Values estimated by a neural network for materials that may not exist (not simulated directly)

Ti3Au on InAlAs2(001) was studied in ML-r2SCAN meta-GGA, where its interface energy E_int equals 0.12 J/m2.

Within ML-r2SCAN meta-GGA, AuGa2 on In2AsP(110) is found to have an interface energy E_int of 0.55 J/m2.

Within ML-r2SCAN meta-GGA, the TiRu/3C-SiC (110) contact is found to have an interface energy E_int of 2.06 J/m2.

Within ML-r2SCAN meta-GGA, the Zr5Ge3/ZnS (110) contact is found to have an interface energy E_int of -0.06 J/m2.

Within ML-r2SCAN meta-GGA, the ErS/GaSb (001) contact is found to have an interface energy E_int of 0.27 J/m2.

Within ML-r2SCAN meta-GGA, the Nb3Pb/In2AsP (110) contact is found to have an interface energy E_int of 0.23 J/m2.

Within ML-r2SCAN meta-GGA, the TiC/GaP (110) contact is found to have an interface energy E_int of 0.46 J/m2.

Within ML-r2SCAN meta-GGA, the Y2Au/Si (001) contact, with segregated Sb is found to have an interface energy E_int of -0.41 J/m2.